Estimates, from a fitted model

The ML-estimated thermal conductivity κ of Ba4Zr3Se10 (Fmmm) equals 0.69 W/(m K).